Surrogate-model predictions

ML-r2SCAN+rVV10 predicts that a trigonal Ag2F(01-11)/orthorhombic PtGeSe(010) stack (remark: this method failed a lab check: work of separation) has an ideal work of separation (W_sep) of 1.02 J m⁻².